Hf<sub>6</sub>CuO<sub>13</sub> (P-1)
functional: ML-r²SCAN
estimated E<sub>gap</sub>: 1.3 eV